Estimated by a model fitted to DFT

At the ML-predicted DFT-HSE06 level, a complex of a carbon substitutional on hafnium and a niobium substitutional on hafnium in monoclinic HfO2 shows a binding energy E_b (positive means attraction) for C_Hf′′′ + Nb_Hf′ -> (C_Hf–Nb_Hf)′′′′ of 0.47 eV.